Compound  Theory  Remark  Result
a-SiO2/a-HfO2 interface with La–Pm oxide interlayer (cation ratio 75:25)  ML-r²SCAN  a learned potential made the glass; this method failed a lab check; the HfO2 is largely crystalline  ΔVt -0.626 V
lanthanum in tungsten at 900 K  ML-r²SCAN  -  segregation free energy at grain boundaries (ΔF_seg) -2.68 eV